AuNi<sub>4</sub>Dy (F-43m, no. 216) was studied in ML-r2SCAN, where its imaginary part of the interband dielectric function at 3 eV equals 9.6.
Within ML-r2SCAN, In4Ag9Pt22Rh3 (R3m) is found to have a Debye temperature T<sub>D</sub> of 258 K.